ML estimates for possibly hypothetical materials (not simulated directly).

ML-r2SCAN+rVV10 predicts that cubic LaSb(100) on top of tetragonal Bi2O2Se(112), lattice match 2 (remark: this method failed a lab check) has a work per unit area to separate the interface into two free surfaces of 0.92 J/m2.

ML-r2SCAN+rVV10 predicts that tetragonal AlInAs2(100) [zincblende (110)] on top of cubic GaP(110) (remark: this method failed a lab check) has a work per unit area to separate the interface into two free surfaces of 1.63 J/m2.

ML-r2SCAN+rVV10 gives monoclinic Li3TaO4(001) on top of trigonal HfS2(0001) (remark: this method failed a lab check) a work per unit area to separate the interface into two free surfaces of 0.32 J/m2.

ML-r2SCAN+rVV10 gives hexagonal AgCoO2(0001) on top of cubic Bi4Si3O12(110) (remark: this method failed a lab check) a work per unit area to separate the interface into two free surfaces of 1.13 J/m2.

ML-r2SCAN+rVV10 gives P-4m2 Ga2AsP(100) [zincblende (110)] on Pnma LaAsTe(101) (remark: this method failed a lab check) a work per unit area to separate the interface into two free surfaces of 0.57 J/m2.

ML-r2SCAN+rVV10 gives cubic CsCl(110) on top of rhombohedral MoS2(0001) (remark: this method failed a lab check) a work per unit area to separate the interface into two free surfaces of 0.24 J/m2.

ML-r2SCAN+rVV10 predicts that P21/m HfTe3(101) on P-1 CaGe2O5(10-1) (remark: this method failed a lab check) has a work per unit area to separate the interface into two free surfaces of 0.61 J/m2.

ML-r2SCAN+rVV10 gives Pnma Tl2BeF4(001) on Pnnm PtO2(110) (remark: this method failed a lab check) a work per unit area to separate the interface into two free surfaces of 1.14 J/m2.

ML-r2SCAN+rVV10 predicts that tetragonal Sn(101) on top of B1 LiF(100) (remark: this method failed a lab check) has a work per unit area to separate the interface into two free surfaces of 0.28 J/m2.

ML-r2SCAN+rVV10 predicts that tetragonal Zr3GeO8(001) on top of tetragonal Ba2CaWO6(101), lattice match 4 (remark: this method failed a lab check) has a work per unit area to separate the interface into two free surfaces of 1.08 J/m2.

ML-r2SCAN+rVV10 predicts that orthorhombic Ta5B6(111) on top of hexagonal Ti2AlC(0001) (remark: this method failed a lab check) has a work per unit area to separate the interface into two free surfaces of 4.95 J/m2.

ML-r2SCAN+rVV10 predicts that tetragonal CuAu(001) on top of A15 W(110) (remark: this method failed a lab check) has a work per unit area to separate the interface into two free surfaces of 4.70 J/m2.

ML-r2SCAN+rVV10 gives trigonal SiO2(10-11) on top of stannite-type Cu2CdSnTe4(001) (remark: this method failed a lab check) a work per unit area to separate the interface into two free surfaces of 1.05 J/m2.

ML-r2SCAN+rVV10 gives Immm K2PtS2(011) on Cmcm NbB(111) (remark: this method failed a lab check) a work per unit area to separate the interface into two free surfaces of 1.11 J/m2.

ML-r2SCAN+rVV10 predicts that β-Ta2N(10-10) on top of cubic KNiF3(110) (remark: this method failed a lab check) has a work per unit area to separate the interface into two free surfaces of 2.04 J/m2.

ML-r2SCAN+rVV10 gives rhombohedral KPrO2(0001) on top of body-centered cubic Nb(100) (remark: this method failed a lab check) a work per unit area to separate the interface into two free surfaces of 0.28 J/m2.

ML-r2SCAN+rVV10 gives orthorhombic Cu2ZnSiS4(010) on top of fcc Cu(111) (remark: this method failed a lab check) a work per unit area to separate the interface into two free surfaces of 1.26 J/m2.

ML-r2SCAN+rVV10 predicts that rhombohedral Bi(0001) on top of cubic ZnSe(110) (remark: this method failed a lab check) has a work per unit area to separate the interface into two free surfaces of 0.29 J/m2.

ML-r2SCAN+rVV10 gives cubic SrTl(110) on top of rhombohedral NaHoS2(0001) (remark: this method failed a lab check) a work per unit area to separate the interface into two free surfaces of 0.63 J/m2.

ML-r2SCAN+rVV10 predicts that cubic ZnS(110) on top of cubic RbBr(100) (remark: this method failed a lab check) has a work per unit area to separate the interface into two free surfaces of 0.21 J/m2.

ML-r2SCAN+rVV10 gives wurtzite-derived Mg2PN3(100) on top of rhombohedral AlF3(10-14), lattice match 2 (remark: this method failed a lab check) a work per unit area to separate the interface into two free surfaces of 1.27 J/m2.

ML-r2SCAN+rVV10 gives I4/mcm RbN3(100) on P4/mmm K2PdCl4(100), fit 2 (remark: this method failed a lab check) a work per unit area to separate the interface into two free surfaces of 0.24 J/m2.

ML-r2SCAN+rVV10 predicts that GaSe(0001) [P6_3/mmc] on top of monoclinic TaTe2(20-1) (remark: this method failed a lab check) has a work per unit area to separate the interface into two free surfaces of 0.24 J/m2.

ML-r2SCAN+rVV10 predicts that body-centered cubic Na(100) on top of cubic GaSb(100) (remark: this method failed a lab check) has a work per unit area to separate the interface into two free surfaces of 1.16 J/m2.